# Machine-learning estimates

ML-r²SCAN predicts that CaLaSb2 (space group R-3m) has an interband ε2 (1.5 eV) of 7.6.

ML-r²SCAN gives CaYFePd (space group Amm2) an interband ε2 (1.5 eV) of 22.0.

ML-r2SCAN+rVV10 gives PtNiSn2Te4 (space group P2/m) an interband ε2 (1.5 eV) of 32.5.

ML-r²SCAN gives HfTi2Ni (space group P4mm) an interband ε2 (1.5 eV) of 31.8.

ML-r²SCAN predicts that In2GaAgSn2Au8 (space group I4mm) has an interband ε2 (1.5 eV) of 27.3.

ML-r²SCAN gives AlIn7Pd3O14 (space group R-3m) an interband ε2 (1.5 eV) of 1.29.

ML-r²SCAN predicts that WZnBi4 (space group F-43m) has an interband ε2 (1.5 eV) of 29.9.

ML-r²SCAN gives ZnCaAl (space group I4mm) an interband ε2 (1.5 eV) of 28.0.

ML-r²SCAN predicts that Ti2Co2Mg (space group R-3m) has an interband ε2 (1.5 eV) of 25.4.

ML-r²SCAN gives ZnSi2Ag2GeAu8 (space group P-42m) an interband ε2 (1.5 eV) of 28.8.

ML-r²SCAN predicts that Ba2BiZn6 (space group P-3m1) has an interband ε2 (1.5 eV) of 27.4.

ML-r²SCAN predicts that TaAu3 (space group Pm-3m) has an interband ε2 (1.5 eV) of 24.7.

ML-r²SCAN gives YPt3Au4 (space group Immm) an interband ε2 (1.5 eV) of 26.8.

ML-r²SCAN predicts that Sr2HfScAu12 (space group C2/m) has an interband ε2 (1.5 eV) of 21.2.

ML-r²SCAN gives ordered TiIn0.8Ga0.2 (space group P4/mmm) an interband ε2 (1.5 eV) of 21.6.

ML-r²SCAN predicts that PaAl13 (space group Fm-3c) has an interband ε2 (1.5 eV) of 51.6.

ML-r²SCAN predicts that Sr4In3Ni4Ag3As2 (space group P-1) has an interband ε2 (1.5 eV) of 17.2.

ML-r²SCAN gives La2Ni4PdCu (space group P-3m1) an interband ε2 (1.5 eV) of 25.8.

ML-r²SCAN gives As2Ta3Te6 (space group P63/mcm) an interband ε2 (1.5 eV) of 14.8.

ML-r²SCAN gives La5Mg6Zn7Ag (space group I4/m) an interband ε2 (1.5 eV) of 30.4.

ML-r2SCAN+rVV10 gives Nb2Zn6Cu5Hg2Ge4 (space group C2/m) an interband ε2 (1.5 eV) of 27.9.

ML-r²SCAN gives Ca8Al28CuIr3 (space group P2/m) an interband ε2 (1.5 eV) of 28.3.

ML-r²SCAN predicts that Li2Rh3Si5 (space group Ibam) has an interband ε2 (1.5 eV) of 17.5.

ML-r2SCAN+rVV10 gives yttrium monotelluride (space group Fm-3m) an interband ε2 (1.5 eV) of 2.40.